Task: estimate the ML-r²SCAN+rVV10 result for C16H18Ge2O (P-1, No. 2).
Answer: DOS effective mass m_d* of the conduction band 4.8 mₑ

Q: What does ML-r²SCAN+U give for HgNiRuO6 (C2, No. 5)?
A: The DOS effective mass m_d* of the conduction band is 3.4 mₑ.

Task: estimate the ML-r2SCAN result for ScPS4 (scandium thiophosphate) (I41/acd, No. 142).
Answer: DOS effective mass m_d* of the conduction band 3.8 mₑ

Task: estimate the ML-r2SCAN result for La4Al4ZnCd3O16 (P4122, No. 91).
Answer: DOS effective mass m_d* of the conduction band 0.43 mₑ

Q: What does ML-r2SCAN give for Tb2GeB2O8 (Pbcn, No. 60)?
A: The DOS effective mass m_d* of the conduction band is 0.65 mₑ.

Task: estimate the ML-r²SCAN+U result for CsGaF6 (R-3m).
Answer: DOS effective mass m_d* of the conduction band 16.3 mₑ

Task: estimate the ML-r2SCAN result for RhNTe (Pbca, No. 61).
Answer: DOS effective mass m_d* of the conduction band 2.07 mₑ

Q: What does ML-r2SCAN give for CdAlRhO4 (P4122, No. 91)?
A: The DOS effective mass m_d* of the conduction band is 0.71 mₑ.

Q: What does ML-r²SCAN+U give for Hg7H2F14 (P-1, No. 2)?
A: The DOS effective mass m_d* of the conduction band is 0.59 mₑ.

Q: What does ML-r²SCAN+rVV10 give for GdIBr2 (C2/m)?
A: The DOS effective mass m_d* of the conduction band is 24.2 mₑ.

Q: What does ML-r2SCAN give for Na14Cd2Po9 (P-3, No. 147)?
A: The DOS effective mass m_d* of the conduction band is 0.137 mₑ.

Q: What does ML-r²SCAN+U give for Mg3TiO4 (P-3m1)?
A: The DOS effective mass m_d* of the conduction band is 1.53 mₑ.